Surrogate-model predictions

ML-r2SCAN+rVV10 gives Nb2O5(111) with a Mg(0001) overlayer (remark: this method failed a lab check: a work of adhesion's change between two substrates) a work of separation of 1.47 J/m².